Crystal & Symmetry & Method & Remark & Result \\
\hline
amorphous 78TiO2·12GeO2·10SiO2 & - & ML-r²SCAN & a learned potential made the glass & low-frequency dielectric constant 20.9 \\
amorphous 72.6HfO2-17.8Sc2O3-9.6Al2O3 (mol%) & - & ML-r2SCAN+rVV10 & a learned potential made the glass & mass density (ρ) 7.32 g/cc \\
rhombohedral Nb5Ta6As4C8 & R-3m, #166 & ML-r²SCAN & - & α_V/3 at room temperature 6.5 ×10⁻⁶ K⁻¹ \\
hexagonal SrBa2Cl6 & P-62m, #189 & ML-r2SCAN+rVV10 & without LO-TO splitting & highest optical phonon frequency at Γ 214 cm^-1 \\
BaTiO3–LaScO3 heterointerface grown on SrTiO3(001) & - & an ML model of a dielectric-dependent hybrid + SOC & this method failed a lab check & conduction band offset E_c(second layer) − E_c(first layer) 2.81 eV \\
amorphous Ga60Sb11Se29 & - & ML-r2SCAN+D3 & a learned potential made the glass & predicted bandgap without tail states 1.51 eV \\
orthorhombic Zr5La4GeTe7S2 & Cmcm, #63 & ML-r2SCAN+rVV10 & - & plasma energy 2.16 eV \\
amorphous Lu0.59B0.41O0.462N0.692 & - & ML-r2SCAN with HSE06's shift & a learned potential made the glass; this method failed a lab check & predicted Tauc gap energy E_T 3.61 eV \\
TiAl(101) on B-ended MgB2(10−14) (aluminium diboride structure) & - & ML-r2SCAN+rVV10 & this method failed a lab check & ideal work of separation (W_sep) 2.99 J m-2 \\
Ag(111) in contact with BaO-terminated BaZrO3(001) & - & ML-r2SCAN+rVV10 with HSE06 band edges & - & Schottky barrier height for electrons 2.46 eV \\
monoclinic ordered Ba0.2Ca0.8Te & C2/m, #12 & ML-HSE & - & predicted band gap E_g 2.20 eV \\
a-Si0.8Er0.2O1.9/Ge interface & - & ML-r2SCAN with hybrid band edges & a learned potential made the glass; this method failed a lab check; 4f levels left out & CBO (insulator relative to the semiconductor) 4.02 eV \\